Machine-learning estimates, not calculations

{"formula": "LaMg (110) on tetragonal MoO2 (100)", "xc": "surrogate r²SCAN+rVV10", "interfacial work of separation [J m-2]": 2.7}